{"formula": "YPd2Si2", "sg": "P4/nmm", "xc": "ML-r2SCAN", "formation enthalpy [eV per atom]": -0.9}
{"formula": "MgB12C2", "sg": "Pm", "xc": "ML-r2SCAN", "formation enthalpy [eV per atom]": -0.1}
{"formula": "EuRh3O6", "sg": "Cmmm", "xc": "ML-r2SCAN", "formation enthalpy [eV per atom]": -1.5}
{"formula": "Y4CrOS6", "sg": "Pmn2_1", "xc": "ML-r2SCAN", "formation enthalpy [eV per atom]": -2.3}